# Properties predicted by machine learning for materials that may not exist (not first-principles results)

We ran ML-r2SCAN+U on RbFe(HAsO3)2 (space group P-3m1, #164) (remark: without LO-TO splitting) and found that its top zone-centre optical mode is 2752 cm^-1.

We ran ML-PBEsol with spin–orbit coupling on HfY3N4 (space group Pmmm) and found that its intrinsic resistivity at 300 K is 15.3 μΩ-cm.